However they are worded, all statements below give machine-learned estimates of the named method's results, not calculations or measurements. Some random noise has been added.

Applied to a layer of Nb (110) on a substrate of Ta$_2$B (101) with O at 6.9 atoms per nm² sandwiched between them (remark: not checked against measurements), ML-predicted DFT (r2SCAN) gives the relaxed film-substrate work of separation as 3.0 J/m².
Estimated relaxed work of adhesion for ZrN (110) covered first with Si at a dose of 8.3e14 cm^-2 and then with Sr (001) (remark: this method has passed no lab check, and failed one on pairs that react) (ML-predicted r²SCAN+rVV10): 2.0 J/m².
In this work, the interface segregation energy for the Se_Si substitutional defect placed at the Zn-on-Si (110) interface (remark: an idealized interface) at the ML-predicted DFT (r2SCAN) level is -2.3 eV.
Within the ML-predicted hybrid DFT (HSE06) approximation, the association energy (neutral defects, positive = bound) for Sc on Si's site next to interstitial Co in zinc-blende SiGe (F-43m, an ordered alloy) takes the value 1.51 eV.
For Ti on Hf's site next to interstitial Ru in HfO2 (Pca21), the ML-predicted hybrid DFT (HSE06) binding energy of the complex for neutral defects (positive = bound) is about 1.5 eV.
If you need the association energy for neutral defects (positive means attraction) for the (S_Ge + Znᵢ) complex in diamond-cubic germanium, ML-predicted hybrid DFT (HSE06) gives 2.2 eV.
Based on ML-predicted DFT (r2SCAN), the interfacial segregation energy for Se at a site normally held by Si at the Ir (fcc)/Si (111) interface (remark: an idealized interface) is estimated at -2.0 eV.
As for a defect pair of Y incorporated on the Ge sublattice and Ag incorporated on the Si sublattice in zinc-blende SiGe (#216, ordered alloy structure), the E_bind (energy cost of separating the pair) for neutral defects with ML-predicted hybrid DFT (HSE06) comes out at 1.82 eV.
Property: binding energy (positive if they attract) (between neutral defects); system: the Pd–Ge complex (Pd_i–Ge_Ga) in GaAs; ML-predicted hybrid DFT (HSE06) value: about 0.3 eV.
We report the ML-predicted DFT (r2SCAN) segregation energy (dopant energy at the best interface site minus that inside the semiconductor) for an interstitial Mn atom at an interface site in the Lu$_3$Si$_5$/Ge (111) stack (remark: an idealized interface) as -2.6 eV.
Entry for a complex of oxygen-site carbon and a platinum interstitial (C_O–Ptᵢ) in zinc monoxide (ZnO): ML-predicted hybrid DFT (HSE06) binding energy (positive if they attract) (between neutral defects) = about 3.1 eV.
